Estimates, from a fitted model

For each compound: ML-estimated band gap [eV]; ML-estimated Debye characteristic temperature [kelvin]
BaSrGeSe4: 2.46, 191
cubic Rb1.9Cs0.1SeBr6 (space group Fm-3m): 2.06, 136
K4NbB15O27: 4.07, 443
Sm2CdW2SeO13: 3.81, 323
LaTlS2: 2.46, 195
Y1.8Yb0.2O3: 5.25, 480
Ta2InNO5: 2.76, 444
CsGdO2: 4.41, 282
PSeBr: 2.37, 151
Cs2NaScBr6: 4.31, 158
CsNa0.18W1.82O6: 3.42, 281
ScCo3AgSe5: 0.50, 234
Gd1.95Sm0.05O3: 5.43, 371
cubic Be1.2Zn0.8C (space group Fm-3m): 1.78, 851
Ba2SnSe2S2: 2.25, 185
BaNb8Ru2O24: 1.62, 471